Estimates from a network trained on simulations for known or invented materials (not calculations)

At the ML-r2SCAN level, Mn3Co4Ti in I4/mmm, no. 139 shows a log moment slope with log volume of 0.56.

According to ML-r2SCAN+rVV10, Sr3SeS2 in P-3m1 has a vibrational free energy (298 K) of -30 meV/atom.

According to ML-r2SCAN, Mg6MnSe8 in Fm-3m has a Debye temperature of 349 K.

At the ML-r2SCAN+rVV10 level, C4H6NaN3O5 in Pnma, no. 62 shows a volume of 9.56 Å³ per atom.

At the ML-r2SCAN+rVV10 level, Pna21 BiInO3(100) on P42/mnm MnF2(100), fit 2 shows an interface dipole of -0.93 eV.

According to ML-r2SCAN, Au8Fe2B in C2/m, no. 12 has a reflectance (450 nm) of 56.1 %.

At the ML-r2SCAN level, Sc4CuGa11 in P4mm shows a cohesive energy with spin-orbit coupling of 3.64 eV/atom.

According to ML-r2SCAN, C6Au5Sc in Immm, no. 71 has an interband ε2 (5 eV) of 6.37.